Gd<sub>4</sub>VO<sub>4</sub>Se<sub>4</sub> (space group C2/m); ML-r²SCAN; electron DOS mass m<sub>de</sub> 4.8 m_0
AgGeHSe<sub>3</sub> (space group P2<sub>1</sub>); ML-r²SCAN+rVV10; electron DOS mass m<sub>de</sub> 0.40 m_0
CaCoTaO<sub>5</sub> (space group C2/c); ML-r²SCAN+U; electron DOS mass m<sub>de</sub> 10.6 m_0
GaPoCl (space group Pnnm); ML-r²SCAN+rVV10; electron DOS mass m<sub>de</sub> 0.245 m_0
SrCe(PO4)2 (space group C2/m); ML-r²SCAN; electron DOS mass m<sub>de</sub> 43 m_0
Cs<sub>2</sub>Cr<sub>2</sub>Sn<sub>3</sub>PbBr<sub>16</sub> (space group P-1); ML-r²SCAN+U; electron DOS mass m<sub>de</sub> 4.7 m_0
Cd<sub>10</sub>O<sub>11</sub>F<sub>9</sub> (space group P1); ML-r²SCAN+U; electron DOS mass m<sub>de</sub> 7.2 m_0
LaCeRb<sub>2</sub>O<sub>2</sub>Te<sub>2</sub> (space group R3m); ML-r²SCAN; electron DOS mass m<sub>de</sub> 6.2 m_0
Rb<sub>3</sub>LuV<sub>2</sub>O<sub>8</sub> (space group P-3m1); ML-r²SCAN; electron DOS mass m<sub>de</sub> 3.0 m_0
C<sub>9</sub>Be<sub>10</sub>ClNO<sub>5</sub>Pt (space group P-1); ML-r²SCAN+rVV10; electron DOS mass m<sub>de</sub> 2.66 m_0
CsGeAtBr<sub>2</sub> (space group P2<sub>1</sub>/m); ML-r²SCAN+rVV10; electron DOS mass m<sub>de</sub> 1.04 m_0
RaBaGa<sub>4</sub>O<sub>8</sub> (space group Imm2); ML-r²SCAN; electron DOS mass m<sub>de</sub> 0.36 m_0
BiMgNbO5 (space group P21/c); ML-r²SCAN; electron DOS mass m<sub>de</sub> 2.33 m_0
Sr<sub>2</sub>CaZn<sub>2</sub>H<sub>10</sub> (space group P-1); ML-r²SCAN; electron DOS mass m<sub>de</sub> 1.44 m_0
BaLi3GaOs5Ru2F28 (space group P-1); ML-r²SCAN; electron DOS mass m<sub>de</sub> 18.4 m_0
C<sub>8</sub>H<sub>10</sub>N<sub>4</sub>O<sub>4</sub>S (space group P-1); ML-r²SCAN+rVV10; electron DOS mass m<sub>de</sub> 7.2 m_0
Cs<sub>5</sub>BiO (space group Immm); ML-r²SCAN+rVV10; electron DOS mass m<sub>de</sub> 0.200 m_0
C<sub>3</sub>H<sub>9</sub>ClLi<sub>4</sub>O<sub>7</sub> (space group P-1); ML-r²SCAN+rVV10; electron DOS mass m<sub>de</sub> 4.2 m_0
Al<sub>7</sub>Sn<sub>3</sub>GeBi<sub>7</sub>O<sub>29</sub> (space group R3c); ML-r²SCAN; electron DOS mass m<sub>de</sub> 1.16 m_0
RbNa<sub>2</sub>TlF<sub>4</sub> (space group Cmcm); ML-r²SCAN; electron DOS mass m<sub>de</sub> 1.48 m_0
Rb2ThP2 (space group P-3m1); ML-r²SCAN; electron DOS mass m<sub>de</sub> 1.54 m_0
Sr<sub>3</sub>CuIrO<sub>6</sub> (space group C2/c); ML-r²SCAN; electron DOS mass m<sub>de</sub> 9.8 m_0
CaMg<sub>2</sub>WO<sub>6</sub> (space group R3); ML-r²SCAN; electron DOS mass m<sub>de</sub> 9.6 m_0
Mo<sub>3</sub>S<sub>7</sub>Cl<sub>4</sub> (space group P2<sub>1</sub>/c); ML-r²SCAN+rVV10; electron DOS mass m<sub>de</sub> 5.2 m_0